Surrogate-model predictions:

[ML-r²SCAN] BaCoSi4Pt2SO13 (R3m) (remark: without LO-TO splitting): highest zone-center phonon = 1137 cm⁻¹
[ML-r²SCANh] NaLaScSbO6 (Pc) (remark: without LO-TO splitting): highest zone-center phonon = 759 cm⁻¹
[ML-r²SCAN+rVV10 with HSE06 band edges] Nb(110) [Im3̄m] on top of ScVO₄(101) [I4₁/amd] (remark: this method failed a lab check): electron barrier = 0.29 eV
[ML-r²SCAN] In₄Ga₅Sn₆Au₄ intermetallic (R3m): formation energy = -0.07 eV per atom
[ML-r²SCAN on a learned potential's paths] YRbP₂O₇ (P2₁/c), vacancy-mediated P self-diffusion, ion charge: 2, path: the easiest: migration barrier = 1.77 eV
[ML-r²SCAN] NbSi2 on ZnS(110): interface energy = 1.44 J/m²
[ML-r²SCAN with HSE06 band edges] MgBeS₂ (magnesium beryllium sulfide) (I4̄2d), point defect Al_Be (remark: further charges may be stable): transition level above valence band (+1/0) = 4.06 eV
[ML-HSE] Pr4Al2O9 (P21/c), Mg on Al's site (remark: further charges may be stable; 4f levels left out): transition level above valence band (0/-1) = 0.85 eV
[ML-r²SCAN+rVV10] amorphous Ge₃Te₃Se₁₃S₈₁ (at.%) (remark: a learned potential made the glass): density = 2.49 g/cm³
[ML-r²SCAN] WYSrKO₆ (F4̄3m): shear modulus = 79 GPa
[ML-r²SCAN+rVV10] monolayer h-BN on Sn(101): unrelaxed work of separation = 0.27 J/m²
[ML-r²SCAN] GaMn₂₀Si₄B₇ (Pm3̄m): estimated band gap = 0.00 eV
[ML-r²SCAN] BaNi₂In₅ intermetallic (Immm), (001) surface: surface energy = 0.83 J/m²
[ML-r²SCAN+rVV10 with HSE06 band edges] P63/mmc La(0001) on Imma MgB7(011) (remark: this method failed a lab check): electron barrier = 0.92 eV
[ML-r²SCAN+rVV10] V(110) on Li2O(110) (antifluorite structure) (remark: this method failed a lab check): work of separation = 1.91 J/m²
[ML-r²SCAN+rVV10] NiAl(110) [Pm3̄m] grown on Sb₂Se₃(100) [Pnma] (remark: this method failed a lab check): work of separation = 0.94 J/m²
[ML-r²SCAN] Sb₅CaPd₂ (Pbam): plasma frequency = 3.44 eV
[ML-DD-RSH-CAM] Zn₄CdSe₄S (Imm2), point defect Sr_Zn (remark: further charges may be stable): transition level above valence band (+1/0) = 0.22 eV
[an ML model of a learned potential] amorphous MgO–SiO₂–TiO₂ (46 mol% MgO, 38 mol% SiO₂, 16 mol% TiO₂): density = 2.88 g/cm³
[ML-GW (G₀W₀@HSE06)] Cd₃MgBa₈As₄Te₆ (Pm): estimated band gap = 1.93 eV
[ML-HSE] Ba4Si6GeN12 (Fd-3m), Si vacancy (remark: further charges may be stable): transition level above valence band (+1/0) = 1.39 eV
[ML-r²SCAN+U] PbLi₂GeO₄ (I4̄2m), (102) surface: surface energy = 0.77 J/m²
[ML-HSE] Na₃MnMo₃F₁₄ (sodium manganese molybdenum fluoride) (P2₁): estimated band gap = 3.67 eV
[ML-r²SCAN+rVV10] ZnSb₂O₆(100) [P4₂/mnm] grown on BaSe(100) [Fm3̄m] (remark: this method failed a lab check): work of separation = 0.92 J/m²
[ML-r²SCAN] a-ZrO₂–crystalline Sc interface, with 7 interfacial O atoms per nm² (remark: a learned potential made the glass; this method failed a lab check): effective work function = 3.43 eV
[ML-r²SCAN] Cu₃Fe₂Ga intermetallic (P3̄m1): bulk modulus = 154 GPa
[ML-r²SCAN with HSE06 band edges] Ge(001) covered by ScNi₂ (remark: this method failed a lab check): electron barrier = 0.30 eV
[ML-r²SCAN] GaInHf₄NbC₃ (R3m), (112̄0) surface: surface energy = 2.25 J/m²
[ML-HSEsol] PdAg₇Ge₁₆Te₁₆Se₁₆ (P2): formation energy = -0.18 eV per atom
[ML-r²SCAN+U] Mn₃Fr₃SO₁₀ (R3): shear modulus = 12.8 GPa
[ML-G0W0 with spin-orbit coupling] Bi₃Gd₃Ba₂TeO₁₃ (Cc): estimated band gap = 3.14 eV
[ML-GGA-PBEsol] ZrNb₃Zn intermetallic (P4mm): shear modulus = 34.0 GPa